Surrogate-model predictions

Task: estimate the ML-HSE result for Vac_Si-mediated Ni_Si diffusion in carborundum (#186) (4H, doubly positive).
Answer: migration barrier 5.27 eV